Approximate values: calculated results with some random noise added.

In this work, the top of the highest hop in which the guest moves for Hf migration by the vacancy mechanism in La2O3 (P-3m1, hexagonal, on La's site, paired with a vacancy of La, charge -2) at the approximate HSE06 level is 1.91 eV.
Approximate r2SCAN predicts the lowest energy found relative to the nearest pair (charge -2, 4.56 Å apart) for Y replacing Zr next to Al replacing Zr in monoclinic ZrO<sub>2</sub> (P2<sub>1</sub>/c) to be 0.30 eV.
The approximate HSE06 prediction for the binding energy (positive if they attract) (between neutral defects) of H at an interstitial site next to an O-on-N antisite in sinoite (Si<sub>2</sub>N<sub>2</sub>O) is about 4.04 eV.
For reference, the approximate r2SCAN upper bound on the migration barrier (in all three dimensions) for Ga migration by the interstitial mechanism in SiC (P63mc, 4H, charge +1) is about 2.46 eV.
The transition level below conduction band (0/-1) for Zr replacing Si next to B replacing Si in α-quartz SiO<sub>2</sub> (P3<sub>2</sub>21), according to approximate HSE06, is 5.55 eV.
If approximate HSE06 is used for Si replacing Al next to O replacing N in AlN, the resulting metastable transition level below conduction band (+1/0) is about 1.61 eV.
This section concerns a Mg vacancy next to Na replacing Mg in MgO, whose binding energy (positive if they attract) (Na_Mg(-1) + v_Mg(+1) → Na_Mg–v_Mg(0)) in approximate HSE06 is 0.5 eV.
Approximate HSE06 | F replacing O next to C replacing O in ZrHfO<sub>4</sub> (Pc, an ordered alloy) | binding energy (positive if they attract) (between neutral defects) | 2.6 eV
Density functional theory with approximate r2SCAN puts the segregation energy per defect for the second variant of the (11-23) grain boundary in ruthenium with sulfur occupying interstice 2 at -2.9 eV.
According to approximate HSE06, the binding energy (positive if they attract) (Fermi level at mid-gap) for Y on Zr's site next to a vacancy of O in HfZrO4 (Pc, an ordered alloy) equals 0.45 eV.
[approximate r2SCAN] The unrelaxed work of separation for Al<sub>2</sub>O<sub>3</sub> covered by crystalline TaYN<sub>2</sub>, interfacial oxygen 4.5 nm⁻² (remark: a learned potential made the glass) is 4.67 J/m².
Checked the approximate HSE06 metastable transition level below conduction band (-1/-2) for Ta replacing Hf next to C replacing O in ferroelectric orthorhombic HfO<sub>2</sub> and got about 0.55 eV.
For Tl in place of Ge or Si at the interface of Si0.75Ge0.25 on Si(001) (1.69×10¹⁴ per cm²) (remark: the alloy is an ordered stand-in), we find the approximate HSE06 segregation energy (from the interior of Si0.75Ge0.25) to be about 0.1 eV.
Approximate HSE06 predicts the migration barrier (along [0 1 0]) for diffusion of the Ca<sub>Ga</sub>-V<sub>Ga</sub> complex in β-Ga<sub>2</sub>O<sub>3</sub> (4- charge state) (remark: The guest and the vacancy have formal charges of one sign, so they may repel, and be kept together only by the definition; In r2SCAN a form with the empty site further from the guest, or the host further rearranged, lies up to 0.5 eV below the lowest compact form; The r2SCAN search in 90 sites also met a path whose top is at only about 1.8 eV) to be about 2.24 eV.
The approximate HSE06 data give the transition level above valence band (+1/-1) for an O vacancy next to In replacing Sn in rutile SnO<sub>2</sub> (P4<sub>2</sub>/mnm) (remark: at or just beyond a band edge in HSE06) as 2.30 eV.
Checked the approximate HSE06 segregation energy (from the interior of GaAs) for F as an interstitial at the interface of GaAs on Ge(001) (1.55×10¹⁴ per cm²) and got -0.3 eV.
We consider substitutional Sn on Ge site 2 of plane 2, with 4 Ge nearest neighbors, in sample 1 of an amorphous Ti<sub>0.50</sub>Ge<sub>0.50</sub> contact to Ge, for which the approximate r2SCAN (VASP, unrelaxed) segregation energy from the bulk is about -0.23 eV.
